Within ML-r2SCAN+rVV10, the Pm-3m MgAg(110)/P63/mmc MoSe2(0001) interface (remark: this method failed a lab check) is found to have a separation work of 0.56 J/m^2. Within ML-r2SCAN+rVV10, the I4/mcm W5Si3(110)/C2/m CuAl(001) interface (remark: this method failed a lab check) is found to have a separation work of 3.77 J/m^2. Within ML-r2SCAN+rVV10, the P63/mmc Ti(10-10)/Fm-3m PbSe(111) interface (remark: this method failed a lab check) is found to have a separation work of 2.59 J/m^2. the Fm-3m VN(100)/I-42m Cu2ZnGeS4(001) interface was studied in ML-r2SCAN+rVV10 (remark: this method failed a lab check), where its separation work equals 0.93 J/m^2. R-3m RbNdS2(10-14) on Cmcm Hf3AlN(010) was studied in ML-r2SCAN+rVV10 (remark: this method failed a lab check), where its separation work equals 1.78 J/m^2. Within ML-r2SCAN+rVV10, the Pm-3m TmIn3(100)/Fd-3m HfW2(110) interface (remark: this method failed a lab check) is found to have a separation work of 3.55 J/m^2. Within ML-r2SCAN+rVV10, the P-31m Ta2N(10-10)/Fm-3m Ca(100) interface (remark: this method failed a lab check) is found to have a separation work of 2.30 J/m^2. I-42m Zr3GeO8(001) on Cmcm Fe3Al2Si4(021) was studied in ML-r2SCAN+rVV10 (remark: this method failed a lab check), where its separation work equals 1.98 J/m^2. the Fm-3m CaF2(111)/R-3m Sr3V2O8(01-12) interface was studied in ML-r2SCAN+rVV10 (remark: this method failed a lab check), where its separation work equals 0.91 J/m^2. Within ML-r2SCAN+rVV10, the P4/nmm PaAs2(001)/Fm-3m HfB12(111) interface, lattice match 3 (remark: this method failed a lab check) is found to have a separation work of 2.58 J/m^2. Within ML-r2SCAN+rVV10, I4mm BaSrTi2O6(110) [perovskite (100)] on Pnma Ca2Sn(001) (remark: this method failed a lab check) is found to have a separation work of 1.73 J/m^2. the Amm2 La4O4Se3(010)/R3m MoS2(0001) interface was studied in ML-r2SCAN+rVV10 (remark: this method failed a lab check), where its separation work equals 0.44 J/m^2. Within ML-r2SCAN+rVV10, the Pm-3m AuZn(111)/Pc Ag2ZnSiS4(010) interface (remark: this method failed a lab check) is found to have a separation work of 0.98 J/m^2. Within ML-r2SCAN+rVV10, the Fm-3m Cu(111)/Cmcm VB(010) interface (remark: this method failed a lab check) is found to have a separation work of 3.82 J/m^2. the Pm-3m MgPd(111)/Pmc21 AlGaN2(010) [wurtzite (10-10)] interface was studied in ML-r2SCAN+rVV10 (remark: this method failed a lab check), where its separation work equals 2.15 J/m^2. Within ML-r2SCAN+rVV10, Fm-3m ZrN(100) on P-3m1 Ti2O(0001) (remark: this method failed a lab check) is found to have a separation work of 3.03 J/m^2. the R-3m RbNdS2(0001)/P4/mmm MnPt(110) interface was studied in ML-r2SCAN+rVV10 (remark: this method failed a lab check), where its separation work equals 0.35 J/m^2. Within ML-r2SCAN+rVV10, Fm-3m BaTe(100) on F-43m BeTe(110) (remark: this method failed a lab check) is found to have a separation work of 0.23 J/m^2. the P-43m Cu3TaSe4(110)/P63/mmc Al5C3N(0001) interface was studied in ML-r2SCAN+rVV10 (remark: this method failed a lab check), where its separation work equals 0.65 J/m^2. Within ML-r2SCAN+rVV10, the P-4m2 InGaSb2(001) [zincblende (100)]/I41/amd TiO2(101) interface (remark: this method failed a lab check) is found to have a separation work of 0.47 J/m^2. the Pna21 BeSiN2(010)/Pm-3m BaSnO3(100) interface was studied in ML-r2SCAN+rVV10 (remark: this method failed a lab check), where its separation work equals 2.42 J/m^2. the P31c Si3N4(10-10)/P4mm PbTiO3(100) interface was studied in ML-r2SCAN+rVV10 (remark: this method failed a lab check), where its separation work equals 2.59 J/m^2. the P-4m2 AlGaAs2(100) [zincblende (110)]/Fm-3m CoSi2(110) interface, lattice match 3 was studied in ML-r2SCAN+rVV10 (remark: this method failed a lab check), where its separation work equals 2.25 J/m^2. the I4/m CsAgO(110)/Cm ScAl3N4(010) [wurtzite (11-20)] interface was studied in ML-r2SCAN+rVV10 (remark: this method failed a lab check), where its separation work equals 0.78 J/m^2. the I4/mcm TiSb2(110)/Cmcm DyCl3(010) interface was studied in ML-r2SCAN+rVV10 (remark: this method failed a lab check), where its separation work equals 0.20 J/m^2. Pm-3m SrTiO3(100) on Pnnm RuAs2(010) was studied in ML-r2SCAN+rVV10 (remark: this method failed a lab check), where its separation work equals 0.60 J/m^2. the Cmcm KCuO2(010)/Fd-3m Ge(111) interface, lattice match 2 was studied in ML-r2SCAN+rVV10 (remark: this method failed a lab check), where its separation work equals 0.29 J/m^2. Pbam Pb3O4(100) on Fm-3m K2O(111) was studied in ML-r2SCAN+rVV10 (remark: this method failed a lab check), where its separation work equals 0.57 J/m^2. Within ML-r2SCAN+rVV10, the Pnma Pt2Ge3(100)/P63/mmc Ru(10-11) interface, lattice match 4 (remark: this method failed a lab check) is found to have a separation work of 3.96 J/m^2. Within ML-r2SCAN+rVV10, the Pca21 HfO2(100)/P6/mmm SrPd5(10-10) interface (remark: this method failed a lab check) is found to have a separation work of 1.52 J/m^2. the P3121 GaPO4(10-12)/R3c BiFeO3(11-20) interface was studied in ML-r2SCAN+rVV10 (remark: this method failed a lab check), where its separation work equals 1.99 J/m^2. Within ML-r2SCAN+rVV10, the Pm-3n V3Sn(100)/P21/m HfS3(001) interface (remark: this method failed a lab check) is found to have a separation work of 2.52 J/m^2.